Machine-learning estimates, not calculations

Task: estimate the ML-r2SCAN+rVV10 result for the cubic TiTc(100)/monoclinic TaAs2(20-1) interface.
Answer: work of separation 3.58 J m-2

Task: estimate the ML-r2SCAN+rVV10 result for Pnma BaI2(001) on R-3m Ba2PCl(0001).
Answer: work of separation 0.38 J m-2

Task: estimate the ML-r2SCAN+rVV10 result for K(110) bonded to rock salt-structured NaCl(001) (remark: this method failed a lab check: a work of adhesion's change between two substrates).
Answer: work of separation 0.23 J m-2

Task: estimate the ML-r2SCAN+rVV10 result for Cmcm BaZnOS(010) on I-42d MgSiAs2(101).
Answer: work of separation 0.67 J m-2

Q: What does ML-r2SCAN+rVV10 give for K(110) bonded to zircon-structured YVO4(110) (remark: this method failed a lab check: a work of adhesion's change between two substrates)?
A: The work of separation is 0.71 J m-2.

Task: estimate the ML-r2SCAN+rVV10 result for Pm-3m CoGa(110) on P-3m1 CaMg2N2(10-11) (remark: this method failed a lab check: work of separation).
Answer: work of separation 1.02 J m-2

Task: estimate the ML-r2SCAN+rVV10 result for the tetragonal CuAu(001)/tetragonal CoSn2(110) interface.
Answer: work of separation 2.71 J m-2

Task: estimate the ML-r2SCAN+rVV10 result for the hexagonal Sc5Ge3(10-10)/hexagonal Re(0001) interface.
Answer: work of separation 3.88 J m-2

Q: What does ML-r2SCAN+rVV10 give for the orthorhombic CsCuO(110)/cubic HfO2(111) interface?
A: The work of separation is 0.39 J m-2.

Q: What does ML-r2SCAN+rVV10 give for Ce(001) bonded to ZrO2-terminated cubic perovskite-structured BaZrO3(001) (remark: this method failed a lab check: a work of adhesion's change between two substrates)?
A: The work of separation is 1.59 J m-2.

Q: What does ML-r2SCAN+rVV10 give for the hexagonal Ta2GaC(0001)/orthorhombic Mo2C(010) interface?
A: The work of separation is 5.28 J m-2.

Task: estimate the ML-r2SCAN+rVV10 result for the orthorhombic NiSi(001)/cubic Th(100) interface.
Answer: work of separation 3.22 J m-2

Q: What does ML-r2SCAN+rVV10 give for the cubic HoHg(111)/orthorhombic GeSe(100) interface (remark: this method failed a lab check: work of separation)?
A: The work of separation is 2.14 J m-2.

Q: What does ML-r2SCAN+rVV10 give for P-4m2 InGaSb2(100) [zincblende (110)] on P63/mmc InSe(0001)?
A: The work of separation is 0.18 J m-2.

Task: estimate the ML-r2SCAN+rVV10 result for Hf(0001) on GaN(11−20) (wurtzite structure) (remark: this method failed its lab check).
Answer: work of separation 3.27 J m-2

Task: estimate the ML-r2SCAN+rVV10 result for the cubic ThRh3(110)/cubic AlAs(110) interface (remark: this method failed a lab check: work of separation).
Answer: work of separation 3.46 J m-2

Q: What does ML-r2SCAN+rVV10 give for R-3c Ni3C(10-14) on Im-3m Fe(110)?
A: The work of separation is 4.52 J m-2.

Task: estimate the ML-r2SCAN+rVV10 result for the trigonal MgAl2C2(0001)/orthorhombic Ag2SO4(001) interface.
Answer: work of separation 1.74 J m-2

Q: What does ML-r2SCAN+rVV10 give for the rhombohedral RbErO2(0001)/hexagonal InN(0001)A interface?
A: The work of separation is 0.62 J m-2.

Task: estimate the ML-r2SCAN+rVV10 result for the cubic Mo3Ga(110)/orthorhombic PtGe2(010) interface.
Answer: work of separation 3.5 J m-2

Task: estimate the ML-r2SCAN+rVV10 result for Pnma PtSi(011) on Cmcm V2B3(111).
Answer: work of separation 2.64 J m-2

Task: estimate the ML-r2SCAN+rVV10 result for Ag(001) bonded to Ti-terminated 211 MAX-structured Ti2GaC(0001) (remark: this method has passed no lab check, and failed one on pairs that react).
Answer: work of separation 3.32 J m-2

Q: What does ML-r2SCAN+rVV10 give for the trigonal SiTe2(01-11)/hexagonal NdGa2(10-12) interface?
A: The work of separation is 1.7 J m-2.

Q: What does ML-r2SCAN+rVV10 give for Pm-3m TiTc(111) on Pm-3n Nb3Pt(100)?
A: The work of separation is 5.22 J m-2.

Task: estimate the ML-r2SCAN+rVV10 result for the hexagonal NbB2(11-20)/cubic Rh(100) interface.
Answer: work of separation 5.2 J m-2

Q: What does ML-r2SCAN+rVV10 give for P42/mnm Bi2MgO6(100) on P42/mcm AgTaF6(001)?
A: The work of separation is 0.73 J m-2.

Q: What does ML-r2SCAN+rVV10 give for Cmcm BaPd(010) on Pnma SrCaGe(001) (remark: this method failed a lab check: work of separation)?
A: The work of separation is 0.75 J m-2.

Task: estimate the ML-r2SCAN+rVV10 result for the tetragonal Zr3Te(100)/cubic Au(100) interface.
Answer: work of separation 3.17 J m-2

Task: estimate the ML-r2SCAN+rVV10 result for Ba(110) bonded to Ti-terminated 312 MAX-structured Ti3SiC2(0001) (remark: this method has passed no lab check, and failed one on pairs that react).
Answer: work of separation 1.69 J m-2

Q: What does ML-r2SCAN+rVV10 give for the tetragonal In(101)/cubic AlSb(111)A interface (remark: this method failed a lab check: work of separation)?
A: The work of separation is 0.91 J m-2.

Task: estimate the ML-r2SCAN+rVV10 result for the cubic HoHg(110)/cubic Si(100) interface (remark: this method failed a lab check: work of separation).
Answer: work of separation 2.35 J m-2

Q: What does ML-r2SCAN+rVV10 give for Ru(0001) on LaInO3(001) (orthorhombic perovskite structure) (remark: this method failed a lab check: a work of adhesion's change between two substrates)?
A: The work of separation is 2.05 J m-2.